Output of a DFT surrogate for possibly hypothetical materials (not first-principles results)

ML-r2SCAN meta-GGA predicts that rhombohedral Ba₄Be₂Al₆O₃(BO₃)₈ in R32, No. 155 (remark: without LO-TO splitting) has a maximum zone-center phonon frequency (no LO-TO splitting) of 1410 cm-1. ML-r2SCAN meta-GGA predicts that monoclinic CuSr₃O(PO₄)₂ in C2/m, No. 12 (remark: without LO-TO splitting) has a maximum zone-center phonon frequency (no LO-TO splitting) of 1136 cm-1. ML-r2SCANh gives rhombohedral AgAsO₃ in R3̄, No. 148 (remark: without LO-TO splitting) a maximum zone-center phonon frequency (no LO-TO splitting) of 725 cm-1. ML-r2SCAN+rVV10 predicts that monoclinic MgSnAsSb in C2/c, No. 15 (remark: without LO-TO splitting) has a maximum zone-center phonon frequency (no LO-TO splitting) of 276 cm-1. ML-r2SCAN meta-GGA gives KYS2 in R-3m (remark: without LO-TO splitting) a maximum zone-center phonon frequency (no LO-TO splitting) of 284 cm-1. ML-r2SCAN+rVV10 gives trigonal RbErCdCl₆ in P312, No. 149 (remark: without LO-TO splitting) a maximum zone-center phonon frequency (no LO-TO splitting) of 264 cm-1. ML-r2SCAN+rVV10 gives tetragonal CuMgInTe₃ in I4̄2d, No. 122 (remark: without LO-TO splitting) a maximum zone-center phonon frequency (no LO-TO splitting) of 267 cm-1. ML-r2SCAN+rVV10 predicts that monoclinic BiCrSe₃ in P2₁/m, No. 11 (remark: without LO-TO splitting) has a maximum zone-center phonon frequency (no LO-TO splitting) of 263 cm-1.